Neural-network predictions for known or invented materials.

We ran ML-r²SCAN+rVV10 on monoclinic Bi7DyS4Se8 in #9 and found that its longitudinal sound speed is 3.1 km/s.
We ran ML-r²SCAN on orthorhombic AlGa5Sr6 in #65 and found that its longitudinal sound speed is 3.8 km/s.
When tetragonal Bi4Ca10O3 in #139 is calculated with ML-r²SCAN+rVV10, the longitudinal sound speed is 4.2 km/s.
We ran ML-r²SCAN on TmMgSi2 in I41/amd and found that its longitudinal sound speed is 5.5 km/s.